Properties predicted by machine learning for real and hypothetical materials (not calculations):

Ba3Mn2Zn4F18 in P3m1 | ML-r2SCAN+U | maximum local magnetic moment: 4.3 Bohr magnetons